Approximate values from a learned model for possibly hypothetical materials (not calculations):

Within ML-HSE06, rhombohedral BiZn2FeO6 in R3, no. 146 is found to have a high-frequency dielectric constant ε_∞ of 5.4.
Li6NBr3 in Fm-3m was studied in ML-HSE06, where its high-frequency dielectric constant ε_∞ equals 3.4.
Within ML-HSE06, CuMg2AlS4 in P6/mcc is found to have a high-frequency dielectric constant ε_∞ of 5.1.
triclinic NiVF6 in P-1, no. 2 was studied in ML-HSE06, where its high-frequency dielectric constant ε_∞ equals 2.6.
rhombohedral MgIn10Se10S6 in R3m, no. 160 was studied in ML-r2SCAN, where its r2SCAN electronic dielectric constant equals 7.5.
Within ML-r2SCAN, tetragonal NaMgP in P4/nmm, no. 129 is found to have a high-frequency dielectric constant ε_∞ of 6.1.
Within ML-r2SCAN, tetragonal Ag2MgSnSe4 in I-42m, no. 121 is found to have a r2SCAN electronic dielectric constant of 7.6.
Within ML-HSE06, blödite-type Na2Co(SO4)2·4H2O is found to have a high-frequency dielectric constant ε_∞ of 2.3.
orthorhombic CaHg2O2 in Cmc21, no. 36 was studied in ML-r2SCANh, where its high-frequency dielectric constant ε_∞ equals 5.6.
trigonal La6MgGe2S14 in P3, no. 143 was studied in ML-r2SCAN, where its r2SCAN electronic dielectric constant equals 6.4.
tetragonal Rb2LiBiSe4 in I-42m, no. 121 was studied in ML-r2SCAN, where its r2SCAN electronic dielectric constant equals 5.4.
Within ML-HSE06, on the structure from r2SCAN, trigonal CdSnIrO6 in P312, no. 149 is found to have a high-frequency dielectric constant ε_∞ of 6.4.
rhombohedral ScNb3(AlO4)6 in R3, no. 146 was studied in ML-HSE06, where its high-frequency dielectric constant ε_∞ equals 3.4.
monoclinic Ag6CuF8 in Pc, no. 7 was studied in ML-r2SCAN and HSE06, where its high-frequency dielectric constant ε_∞ equals 3.3.
tetragonal RaS3 in P-421m, no. 113 was studied in ML-HSE06, where its high-frequency dielectric constant ε_∞ equals 5.2.
ScAl7P8 in P-4m2 was studied in ML-r2SCANh, where its high-frequency dielectric constant ε_∞ equals 7.2.